Estimates, from a fitted model

# ML-estimated total thermal conductivity [W/m·K]; ML-estimated Debye temperature [K]
Eu₂Zr₂S₇ | 1.33 290
Gd₂CsCo₃ | 6.0 170
FeLiSe₂ (No. 71) | 4.13 220
ZnBiSO | 1.44 230
TmB₄Pt (No. 63) | 21.1 500
CrAsAu | 2.35 200
Hf₃N₃Sb₄ | 8.7 240
SrTlMoF11 | 0.84 230
GePbSe₂ | 0.69 170
Dy₂CdPb₂SeF₁₀ | 0.78 250
LiFeS₂ | 7.7 290
Ca₂NI (No. 166) | 2.80 310
Si₂.₉₄Ge₀.₀₆N₃.₇₁O₀.₂₂ | 28.7 920
K3P5O9 | 2.43 280
Hf₂Ge₂MoO₁₀ | 4.53 500
Sr3WN4 | 2.85 290
NbMoF11 | 1.13 220
KLi3Se2 | 3.33 310
SnGeP2 | 11.9 290
Ni₃P₂ | 20.2 410
Cu3PdS3.77Se0.23 | 2.15 280
PH8N4F | 1.67 350
TaBr4 | 1.07 130
Zr₃Ni₃As₄ | 4.45 380